Approximate values: calculated results with some random noise added.

For the interface between Fe₂P and Si(100) (remark: this method failed its lab check), approximate r²SCAN with HSE06 band edges gives the hole injection barrier as about 0.5 eV.
If approximate HSE06 is used for Ca on Hf's site next to Ca on Hf's site in monoclinic HfO2 (P21/c) (remark: the host may rearrange around Ca_Hf–Ca_Hf(0); the host may rearrange around Ca_Hf(0)), the resulting binding energy (neutral defects, > 0 is attractive) is 0.3 eV.
For Be in place of Ge or Si at the interface of Ge on Si(110) (1.59×10¹⁴ per cm²), the ΔE_seg (bulk Ge → interface) at the approximate HSE06 level of theory is about 0.21 eV.
Q: What is the approximate HSE06 binding energy (neutral defects, > 0 is attractive) for Sn at the Zn position next to Cu at the Zn position in ZnO? A: about 0.50 eV.
The approximate r²SCAN (Ansatz, unrelaxed, k points: 4) result for the n-SBH change of boron replacing silicon at site 1 (surrounded by 1 Ti and 4 Si) in atomic plane 1 of sample 10 of an amorphous Ti₀.₅₀Si₀.₅₀ contact on silicon is about 0.07 eV.
For the valence band discontinuity ΔEv (positive if higher in Si₀.₅Ge₀.₅) of the interface between the Si₀.₅Ge₀.₅ film and the Si(110) substrate (remark: the alloy is an ordered stand-in), approximate HSE06 yields about 0.4 eV.
The approximate HSE06 number for the binding energy (neutral defects, > 0 is attractive) of O at the S position next to F at the S position in 2H-MoS₂ (#194) is 0.32 eV.
The approximate r²SCAN+rVV10 value of the unrelaxed separation energy per unit area for 1L-GaSe in contact with Al(111) is 0.6 J/m^2.
The valence band discontinuity ΔEv (positive if higher in GdInO₃) that approximate r²SCAN+rVV10 with HSE06 band edges assigns to P63cm GdInO3(10-10) on Cmcm InI(001) (remark: 4f levels left out) is about -3.5 eV.
In this work, the conduction band discontinuity ΔEc (positive if higher in Zn₀.₄₃₇₅Cd₀.₅₆₂₅Se) for MgS₀.₁₈₇₅Se₀.₈₁₂₅/Zn₀.₄₃₇₅Cd₀.₅₆₂₅Se, strained to InP (001) at the approximate HSE06 + spin-orbit coupling level is -1.05 eV.
If you need the acceptor ionization energy (0/-) for Mg at the Ga position next to Fe at the Ga position in β-Ga₂O₃, approximate r²SCAN gives 1.16 eV.
The valence band discontinuity ΔEv (positive if higher in Cu₂CdGeTe₄) obtained with approximate r²SCAN+rVV10 with HSE06 band edges for the stannite Cu₂CdGeTe₄(001)/cubic ZnGa₂O₄(100) interface is about 3.12 eV.
Within approximate r²SCAN, the ΔE_seg (bulk Si → interface) for Te in place of Ge or Si at the interface of Si0.75Ge0.25 on Si(110) (1.19×10¹⁴ per cm²) (remark: the alloy is an ordered stand-in) comes to about -0.07 eV.
For a (112̄4) grain boundary in ruthenium doped interstitially with carbon at position 1, the segregation energy normalised per defect at the approximate r²SCAN level of theory is -1.35 eV.
Approximate r²SCAN impurity segregation energy (interface minus bulk GaAs) for Al₀.₂₅Ga₀.₇₅As on (001) GaAs with C substitution for As at the interface (0.78×10¹⁴ per cm²): about -0.1 eV.
